Estimates, from a fitted model

At room temperature the ML-estimated direct bandgap of TaAg3Se4 is approximately 1.91 electron volts. Actually the ML-estimated direct energy gap of GaF is 2.89 eV.